Machine-learning estimates, not calculations

Zr(0001) on TiSi2(111) (C54 structure) was studied in ML-r²SCAN+rVV10 (remark: this method has passed no lab check, and failed one on pairs that react), where its work of separation W<sub>sep</sub> equals 3.71 J/m².

AlF<sub>3</sub>(11-20) on top of Sr<sub>3</sub>SiO(100) was studied in ML-r²SCAN+rVV10, where its work of separation W<sub>sep</sub> equals 0.8 J/m².

Within ML-r²SCAN+rVV10, ZrRh<sub>3</sub>(100) on top of Al<sub>5</sub>C<sub>3</sub>N(0001) (remark: this method failed a lab check: work of separation) is found to have a work of separation W<sub>sep</sub> of 3 J/m².

Fd-3m HfMo2(110) on P6/mmm NdGa2(0001) was studied in ML-r²SCAN+rVV10, where its work of separation W<sub>sep</sub> equals 3.71 J/m².

Within ML-r²SCAN+rVV10, Th(100) on top of Mo<sub>2</sub>B(001) is found to have a work of separation W<sub>sep</sub> of 3.34 J/m².

tetragonal GeO<sub>2</sub>(110) on top of BaSiO<sub>3</sub>(001) was studied in ML-r²SCAN+rVV10, where its work of separation W<sub>sep</sub> equals 0.74 J/m².

Within ML-r²SCAN+rVV10, TiSi<sub>2</sub>(001) [Fddd] on top of CuAu(001) is found to have a work of separation W<sub>sep</sub> of 3.44 J/m².

LuPd(111) on top of ScPt<sub>3</sub>(100) was studied in ML-r²SCAN+rVV10, where its work of separation W<sub>sep</sub> equals 4.22 J/m².

I4/m Hf5Te4(110) on P63/mmc InSe(0001) was studied in ML-r²SCAN+rVV10 (remark: this method failed a lab check: work of separation), where its work of separation W<sub>sep</sub> equals 0.53 J/m².

Within ML-r²SCAN+rVV10, Pt<sub>5</sub>Se<sub>4</sub>(001) on top of BaZnOS(110) (remark: this method failed a lab check: work of separation) is found to have a work of separation W<sub>sep</sub> of 0.9 J/m².

Within ML-r²SCAN+rVV10, HoHg(100) on top of V<sub>2</sub>GaC(0001) is found to have a work of separation W<sub>sep</sub> of 3.39 J/m².

PtIn<sub>2</sub>(111) on top of CaMg<sub>2</sub>Sb<sub>2</sub>(0001) was studied in ML-r²SCAN+rVV10 (remark: this method failed a lab check: work of separation), where its work of separation W<sub>sep</sub> equals 1.49 J/m².

Within ML-r²SCAN+rVV10, Zr<sub>5</sub>Si<sub>3</sub>(10-10) on top of Ga<sub>2</sub>AsP(100) [zincblende (110)] (remark: this method failed a lab check: work of separation) is found to have a work of separation W<sub>sep</sub> of 2.6 J/m².

Within ML-r²SCAN+rVV10, TiSe<sub>2</sub>(0001) on top of cubic GaN(110) (remark: this method failed a lab check: work of separation) is found to have a work of separation W<sub>sep</sub> of 0.48 J/m².

Within ML-r²SCAN+rVV10, GeF<sub>2</sub>(101) on top of ZrSe<sub>2</sub>(0001) is found to have a work of separation W<sub>sep</sub> of 0.2 J/m².

Within ML-r²SCAN+rVV10, La(111) deposited on lithiophosphate-structured Li<sub>3</sub>PO<sub>4</sub>(110) (remark: this method failed a lab check: a work of adhesion's change between two substrates) is found to have a work of separation W<sub>sep</sub> of 0.71 J/m².

ScPt<sub>3</sub>(100) on top of Ag<sub>3</sub>Sn(100) was studied in ML-r²SCAN+rVV10, where its work of separation W<sub>sep</sub> equals 2.94 J/m².

Within ML-r²SCAN+rVV10, InBi(102) on top of ZrSi<sub>2</sub>(001) is found to have a work of separation W<sub>sep</sub> of 1 J/m².

HfB<sub>2</sub>(11-20) on top of Pd<sub>3</sub>S(111) was studied in ML-r²SCAN+rVV10, where its work of separation W<sub>sep</sub> equals 4.25 J/m².

P6/mmm MgB2(10-11) on R-3m RbLaSe2(10-14) was studied in ML-r²SCAN+rVV10 (remark: this method failed a lab check: work of separation), where its work of separation W<sub>sep</sub> equals 0.88 J/m².

Ni<sub>3</sub>Se<sub>2</sub>(10-11) on top of Th(111) was studied in ML-r²SCAN+rVV10, where its work of separation W<sub>sep</sub> equals 2.71 J/m².

CuZn(110) deposited on FeSi-structured RhSi(001) was studied in ML-r²SCAN+rVV10 (remark: this method has passed no lab check, and failed one on pairs that react), where its work of separation W<sub>sep</sub> equals 2.62 J/m².

P6/mmm YGa2(11-20) on Pm-3m LaPb3(111) was studied in ML-r²SCAN+rVV10, where its work of separation W<sub>sep</sub> equals 1.59 J/m².

Nb<sub>3</sub>Sn(100) on top of Pt(100) was studied in ML-r²SCAN+rVV10, where its work of separation W<sub>sep</sub> equals 5.66 J/m².